At the ML-r2SCAN+U level, AlCrNiWO6 (P-1, triclinic) shows a mean electron effective mass of 6 m_e.

According to ML-r2SCAN, NaLi3Te2 (R-3m, rhombohedral) has a mean electron effective mass of 0.4 m_e.

At the ML-r2SCAN level, TlAg2AsS4 (I222) shows a mean electron effective mass of 0.8 m_e.

At the ML-r2SCAN+rVV10 level, Rb2MnBr3I (Immm, orthorhombic) shows a mean electron effective mass of 0.6 m_e.

According to ML-r2SCAN+rVV10, AsCuBiZnTe4 (I-4, tetragonal) has a mean electron effective mass of 0.5 m_e.

At the ML-r2SCAN, over all directions level, RbZn5Te6IrSe7 (P2, monoclinic) shows a mean electron effective mass of 0.7 m_e.

At the ML-r2SCAN+U level, Ni2WO6 (P3) shows a mean electron effective mass of 5 m_e.

According to ML-r2SCAN+rVV10, Mn6H10O3 (P-1, triclinic) has a mean electron effective mass of 3 m_e.